Surrogate-model predictions

rutile TiO2, Sn_Ti substitutional defect and Na occupying one Ti site side by side | ML-HSE06 (remark: shallow levels aren't counted) | CBM-referenced depth of ε(0/-1): 3.05 eV
Si2N2O [Cmc21], Se replacing an O atom beside an O_N substitution | surrogate HSE06 (remark: shallow levels aren't counted) | distance of the +2/+1 level below the conduction band: 6.36 eV
cubic GaAs, one W atom in place of a host Ga atom adjacent to the Se-on-As substitution | ML-HSE06 (remark: shallow levels aren't counted) | CBM-referenced depth of ε(+1/0): 0.47 eV
InGaZnO4 [P2/m], Na_In-W_In complex, an ordered alloy | ML-predicted HSE06 (remark: shallow levels aren't counted) | distance of the +1/0 level below the conduction band: 0.25 eV